Estimates for ideal, clean interfaces

ML-r2SCAN+rVV10 predicts that I4/mmm In(101) on R-3 ZnSnF6(01-12) (remark: this method failed a lab check: work of separation) has a W_sep of 0.43 J m-2.

ML-r2SCAN+rVV10 predicts that a SrTl(110)/CoAl(110) stack has a W_sep of 2.18 J m-2.